{"compound": "Al(111)/PtSe₂(0001)", "method": "ML-r2SCAN+rVV10", "remark": "this method failed a lab check", "W_sep [J m⁻²]": 0.72}
{"compound": "SnF₄(001)/SiSe₂(010)", "method": "ML-r2SCAN+rVV10", "remark": "this method failed a lab check", "W_sep [J m⁻²]": 0.14}
{"compound": "MgCl₂(0001)/ScCl₃(0001)", "method": "ML-r2SCAN+rVV10", "remark": "this method failed a lab check", "W_sep [J m⁻²]": 0.16}
{"compound": "Zr₂InN(0001)/Sn(101)", "method": "ML-r2SCAN+rVV10", "remark": "this method failed a lab check", "W_sep [J m⁻²]": 3.13}
{"compound": "Sm₂O₂Se(011̄1)/SrCuAs(112̄0)", "method": "ML-r2SCAN+rVV10", "remark": "this method failed a lab check", "W_sep [J m⁻²]": 0.82}
{"compound": "CsF(100)/Mg₂SiO₄(100)", "method": "ML-r2SCAN+rVV10", "remark": "this method failed a lab check", "W_sep [J m⁻²]": 1.12}
{"compound": "Pt₂Si(101)/ZnSe(110)", "method": "ML-r2SCAN+rVV10", "remark": "this method failed a lab check", "W_sep [J m⁻²]": 0.99}
{"compound": "CdGeAs₂(101)/Zn₂SnO₄(101) [spinel (111)]", "method": "ML-r2SCAN+rVV10", "remark": "this method failed a lab check", "W_sep [J m⁻²]": 1.14}
{"compound": "C2/m CuAl(11-2) on Cmcm Ca3VN3(100)", "method": "ML-r2SCAN+rVV10", "remark": "this method failed a lab check", "W_sep [J m⁻²]": 1.54}
{"compound": "Sn(100)/TiTc(100)", "method": "ML-r2SCAN+rVV10", "remark": "this method failed a lab check", "W_sep [J m⁻²]": 3.77}
{"compound": "Ti₂AlN(0001)/ZrN(100)", "method": "ML-r2SCAN+rVV10", "remark": "this method failed a lab check", "W_sep [J m⁻²]": 2.96}
{"compound": "F-43m GaN(110) on F-43m GaAs(100), fit 2", "method": "ML-r2SCAN+rVV10", "remark": "this method failed a lab check", "W_sep [J m⁻²]": 1.60}
{"compound": "LiCl(100)/Rb₂CaH₄(001)", "method": "ML-r2SCAN+rVV10", "remark": "this method failed a lab check", "W_sep [J m⁻²]": 0.30}
{"compound": "SrTiO₃(110)/PbI₂(0001) [4H polytype]", "method": "ML-r2SCAN+rVV10", "remark": "this method failed a lab check", "W_sep [J m⁻²]": 0.26}
{"compound": "LaCuO₃(101̄4)/LiPb(112̄0), fit 3", "method": "ML-r2SCAN+rVV10", "remark": "this method failed a lab check", "W_sep [J m⁻²]": 3.34}
{"compound": "TaNi₂(001)/hexagonal CuAlO₂(101̄0)", "method": "ML-r2SCAN+rVV10", "remark": "this method failed a lab check", "W_sep [J m⁻²]": 1.78}
{"compound": "AuZn(110)/AlInN₂(010) [wurtzite (10-10)]", "method": "ML-r2SCAN+rVV10", "remark": "this method failed a lab check", "W_sep [J m⁻²]": 2.12}
{"compound": "ZrSi₂(010)/Pb₂ZrTiO₆(100) [perovskite (110)]", "method": "ML-r2SCAN+rVV10", "remark": "this method failed a lab check", "W_sep [J m⁻²]": 2.32}
{"compound": "LiCl(100)/RuGe(100)", "method": "ML-r2SCAN+rVV10", "remark": "this method failed a lab check", "W_sep [J m⁻²]": 0.48}
{"compound": "Fe₂B(101)/Li₃N(101̄0), fit 2", "method": "ML-r2SCAN+rVV10", "remark": "this method failed a lab check", "W_sep [J m⁻²]": 1.74}
{"compound": "Fm-3m AgBr(100) on C2/m Sc2Si2O7(010)", "method": "ML-r2SCAN+rVV10", "remark": "this method failed a lab check", "W_sep [J m⁻²]": 0.83}
{"compound": "TiO(201̄)/body-centered cubic W(100)", "method": "ML-r2SCAN+rVV10", "remark": "this method failed a lab check", "W_sep [J m⁻²]": 3.94}
{"compound": "AlP(110)/Lu₂O₃(110)", "method": "ML-r2SCAN+rVV10", "remark": "this method failed a lab check", "W_sep [J m⁻²]": 1.66}
{"compound": "Hf(0001)/MgBr₂(0001)", "method": "ML-r2SCAN+rVV10", "remark": "this method failed a lab check", "W_sep [J m⁻²]": 0.31}